Estimated by a model fitted to DFT

HfO2 in Pca21, P on the O sublattice with the F interstitial as its nearest neighbour | ML-predicted HSE06 (remark: shallow levels aren't counted) | 0/-2 level, VBM-referenced: 3.14 eV